Estimates, from a fitted model

Columns: ML-estimated Young's modulus [GPa]; ML-estimated Vickers hardness H_V [GPa]; ML-estimated characteristic Debye temperature [kelvins]; ML-estimated modulus of rigidity [gigapascals]
Mn2CoO2 is 140 5.3 413 56
Zn2.9Ge1.1O0.86 is 64 3.30 246 24.3
BaSn3Ga0.1Pd0.9 is 68 2.48 212 25.2
La0.9Ca0.1P6 is 70 4.86 343 28.7
Ag3Pr6Cs3Sb2Se15 is 51 1.85 186 20.0
Ccc2 Rb2Si2O5 is 64 4.19 360 25.4
MnAgP0.39As0.61 is 90 2.23 236 34.0
AlTi9Ba2 is 75 3.65 280 29.0